Formula & Space group & Theory & Result \\
\hline
lanthanum cobalt chloride (La₆CoCl₁₁) & P4₂/n & ML-r²SCAN+rVV10 & effective mass of electrons 8 m0 \\
SnPTe₃ & R3̄ & ML-r2SCAN & incompressibility 15 GPa \\
La-Cu-Sn-Pt compound La₄Cu₅Sn₅Pt₆ & P4/mmm & ML-r2SCAN & ρ(300 K) 51 uOhm cm \\
AuIn₂ in contact with CdS(0001̄) & - & ML-r2SCAN & interfacial energy σ 0.4 J m⁻² \\